Formula & Symmetry & Theory & Result \\
\hline
In6 Se8 W1 Zr1 & F4̄3m, no. 216 & ML-DFT-HSE06 & sub-gap reflectivity R 0.239 \\
O16 Sn7 Ti1 & Immm, no. 71 & ML-DFT-HSE06 & average volume per atom 11.8 A^3/atom \\
Rh1 Y4 & I4₁/amd, no. 141 & ML-DFT-r2SCAN & ρλ along the worst axis 40.4 ×10⁻¹⁶ Ω m² \\
Ti3MnO7 & P21/m & ML-DFT-HSE06 & double refraction 0.096 \\